Estimates, from a fitted model

# ML-estimated bandgap [eV]; ML-estimated thermal conductivity [W/(m K)]; ML-estimated Debye θ [kelvins]
AgSnAs (space group P63mc) | 0.43 3.03 181
Cd2.4Cu0.6Se3O10 | 3.26 2.09 288
Li0.9Au0.1Al2AgSe4 | 2.80 0.94 237
InAs0.14P0.86 | 1.21 16.7 292
Sr2Gd5Ti2Sb5O4 | 0.35 1.35 222
Li2GeCo4O9 | 1.89 5.6 545
K2Ni0.6Pd0.4Se10 (potassium nickel palladium selenide) | 1.35 0.78 167
CdGeTeO6 | 3.82 6.2 420